Estimated by a model fitted to DFT

I41/amd TbVO4(110) grown on Fm-3m KCl(100); surrogate r2SCAN+rVV10; interfacial work of separation 0.3 J m⁻²
F-43m GaP(110) grown on R-3m KPrO2(10-14); surrogate r2SCAN+rVV10; interfacial work of separation 0.6 J m⁻²